Estimates, from a fitted model

For each compound: ML-estimated heat of formation [eV/atom]; ML-estimated Young's modulus E [GPa]; ML-estimated atomic volume Ω [Å³]; ML-estimated shear modulus [GPa]; ML-estimated hardness [HV]
Si3Fe2Ni3O12 -2.21 220 9.92 83 1231
NiHg3 0.03 48 18.50 16.7 113
NaSnS2 -0.88 57 22.0 22.4 169
MnCu2 -0.02 120 12.99 44.2 222
LiRh3 -0.11 220 13.38 85 194
Ca4Si2PbSe9 -1.37 50 25.9 19.6 241
Ti0.98Ga0.02O2 -3.25 260 10.72 97 841
Mg0.57Ni0.43O (space group Fm-3m) -2.30 260 9.28 106 863
Na2Eu3PdF12 -3.46 72 14.00 27.5 334
BiS0.77Se0.23I -0.39 31 30.4 12.4 78
KAg 0.06 15 34.6 5.7 46.9
LaAlCo4 -0.25 110 15.01 41.7 484
In7Au3 -0.22 58 23.0 20.0 169
KB2 0.02 100 16.28 39.7 807
Tl2Zn0.4Co0.6I4 -0.59 18 37.7 6.8 71
Cs2Pd3Se4 -0.78 20 28.7 7.5 124
As17Si4 -0.06 63 22.0 24.7 324
Ni5.63Ti7.37 -0.34 180 14.12 66 824
Ni0.05Zr0.95H2 -0.56 90 8.99 34.2 613
MnGaNi21Pt2Fe3 -0.16 220 11.60 83 250
InOCl (indium oxychloride) -1.70 56 19.05 22.0 212
Y3Sb5O12 -2.43 90 16.18 34.3 478
Ni3Ge2 -0.32 170 12.57 63 575
Ca2Re2Ge2O5F16 -2.65 44 14.04 17.0 326